Surrogate-model predictions for materials that may not exist.

We ran ML-r2SCAN meta-GGA on MnSc<sub>2</sub>Nb in Pmm2 and found that its dip position in the reflection spectrum is 443 nm.
When W2Ru5ScAs2 in P4/mbm is calculated with ML-r2SCAN meta-GGA, the unscreened free-carrier plasma energy ħω_p is 3.12 eV.